Neural-network predictions for materials that may not exist (not calculations)

GaYO$_4$ in P2$_1$/c; ML-r2SCAN+U and HSE06; refractive index 1.87
Ba2ZnGe2O7 in P-421m; ML-HSE06; refractive index 1.74
CaB$_2$C$_2$ in I4/mcm; ML-HSE06; refractive index 3.27
Nb$_2$Sr$_3$Ba$_2$O$_{10}$ in P1; ML-r2SCAN; refractive index 2.01